Machine-learning estimates for known or invented materials.

1. amorphous Ga82In18 oxide: ML-DFT (r2SCAN) (remark: a learned potential made the glass) static dielectric constant 12.1
2. amorphous Si-P-Ca-O (cation ratio Si:P:Ca = 75:12:13): ML-DFT (r2SCAN) (remark: a learned potential made the glass) static dielectric constant 4.91
3. amorphous In-Si-Zn-O (cation ratio In:Si:Zn = 63:26:11): ML-DFT (r2SCAN) (remark: a learned potential made the glass) static dielectric constant 12.4
4. amorphous ITO (Sn:In = 61:39): ML-DFT (r2SCAN) (remark: a learned potential made the glass) static dielectric constant 15.3
5. amorphous Si₂₈Ca₁₁.₄O₄₆.₆N₁₃.₉: ML-DFT (r2SCAN) (remark: a learned potential made the glass) static dielectric constant 7.9
6. amorphous Al55Fe34Hf11 oxide: ML-DFT (r2SCAN) (remark: a learned potential made the glass) static dielectric constant 11.9
7. amorphous Zr72Zn22Hf6 oxynitride with 15% N: ML-DFT (r2SCAN) (remark: a learned potential made the glass) static dielectric constant 24.1
8. amorphous Te₃₀.₃Zr₄.₅O₅₆N₉.₁: ML-DFT (r2SCAN) (remark: a learned potential made the glass) static dielectric constant 21.2
9. amorphous Nb-Ti-S-Se (29 at.% Ti, 27 at.% S and 7 at.% Se, balance Nb): ML-DFT (r2SCAN) (remark: a learned potential made the glass) static dielectric constant 18.8
10. amorphous N54In34Ga12 oxide: ML-DFT (r2SCAN) (remark: a learned potential made the glass) static dielectric constant 10.1
11. amorphous La-Al-Ti-O (cation ratio La:Al:Ti = 69:19:12): ML-DFT (r2SCAN) (remark: a learned potential made the glass) static dielectric constant 22.5
12. amorphous Ga-W-Si-Zn-O (cation ratio Ga:W:Si:Zn = 47:21:19:13): ML-DFT (r2SCAN) (remark: a learned potential made the glass) static dielectric constant 8.6
13. amorphous Sr₄₃.₈Sc₉.₆O₂₃.₃N₂₃.₃: ML-DFT (r2SCAN) (remark: a learned potential made the glass) static dielectric constant 16.3
14. amorphous In-Sn-Al-O (cation ratio In:Sn:Al = 86:11:3): ML-DFT (r2SCAN) (remark: a learned potential made the glass) static dielectric constant 15.9
15. amorphous Al-Ta-O (cation ratio Al:Ta = 58:42): ML-DFT (r2SCAN) (remark: a learned potential made the glass) static dielectric constant 12.0
16. amorphous Ge61Zn33Ga6 oxide: ML-DFT (r2SCAN) (remark: a learned potential made the glass) static dielectric constant 9.4